{"compound": "Ag2BiAlSe4", "space_group": "No. 31", "system": "Ag vacancy defect", "method": "ML-r²SCAN+rVV10 with HSE06 band edges", "remark": "further charges may be stable", "(0/-) CTL above the VBM [eV]": 0.0}
{"compound": "Na3GaCr2S6", "space_group": "C2/m", "method": "ML-DFT (r2SCAN)", "valence-band hole effective mass [m_0]": 2.2}
{"compound": "Sr(111) on Ti-ended Ti3SiC2(0001) (312 MAX structure)", "method": "ML-r²SCAN+rVV10", "remark": "this method failed a lab check", "separation work [J m-2]": 2.0}
{"compound": "ordered Sr2Si0.5Ge0.5Rh", "space_group": "No. 26", "method": "ML-DFT (r2SCAN)", "resistivity ρ at 300 K [μΩ cm]": 66}
{"compound": "AlPdSe", "space_group": "No. 61", "system": "(100) facet", "method": "ML-r²SCAN+rVV10", "ionization potential (IP) [eV]": 5.5}
{"compound": "Th2NiIr", "space_group": "No. 11", "method": "ML-DFT (PBEsol)", "resistivity ρ at 300 K [μΩ cm]": 16}
{"compound": "Rb2YCl5", "space_group": "Pnma", "system": "(101) surface", "method": "ML-DFT (r2SCAN)", "surface energy σ [J m-2]": 0.2}
{"compound": "VP2O7", "space_group": "No. 15", "method": "ML-r²SCAN+U and HSE06", "high-frequency dielectric constant": 2.8}
{"compound": "BaSrZn3Ag4Pd3", "space_group": "No. 10", "method": "ML-DFT (r2SCAN)", "estimated bandgap [eV]": 0.0}
{"compound": "glassy Zr0.82Ta0.18O2.09", "method": "ML-r²SCAN+rVV10", "remark": "a learned potential made the glass", "mass density [g cm⁻³]": 6.1}
{"compound": "TlSrSCl", "space_group": "No. 160", "method": "ML-hybrid DFT (HSE06)", "estimated bandgap [eV]": 3.5}
{"compound": "ordered SnTe0.8Se0.2", "space_group": "No. 139", "method": "ML-r²SCAN+rVV10", "incompressibility [GPa]": 48}
{"compound": "B3AlO6", "space_group": "No. 148", "system": "(21-34) facet, from the bulk band edges", "method": "ML-DFT (r2SCAN)", "ionization potential (IP) [eV]": 8.4}
{"compound": "glassy SiO2-K2O-P2O5-Na2O (18.7 mol% K2O, 8 mol% P2O5 and 6.7 mol% Na2O, balance SiO2)", "method": "ML-r²SCAN+rVV10", "remark": "a learned potential made the glass", "mass density [g cm⁻³]": 2.3}
{"compound": "Sb", "space_group": "No. 166", "system": "dilute solid solution of titanium", "method": "ML-r²SCAN+rVV10", "E_sol relative to the pure solute element [eV]": 0.7}
{"compound": "Sr4ZrN4", "space_group": "No. 2", "system": "(011) facet", "method": "ML-DFT (r2SCAN)", "ionization potential (IP) [eV]": 2.0}